Machine-learning estimates, not calculations

With ML-predicted HSE06, we obtain for Hf on Al's site next to Sn on Al's site in θ-Al2O3 (remark: shallow levels aren't counted) a transition level above valence band (+2/0) of 4.31 eV.

With ML-estimated HSE06, we obtain for the Na_i defect paired with the O_C substitutional defect at nearest-neighbour distance in 4H-SiC (remark: shallow levels aren't counted) a +3/+2 ionization level above the VBM of 1.14 eV.